Machine-learning estimates, not calculations

{"compound": "Au (110) deposited on Ru (10-10)", "method": "ML-estimated r2SCAN+rVV10", "interface separation energy [J m⁻²]": 3.2}
{"compound": "trigonal SiO2 (01-11) deposited on Na3P (0001)", "method": "ML-estimated r2SCAN+rVV10", "interface separation energy [J m⁻²]": 1.31}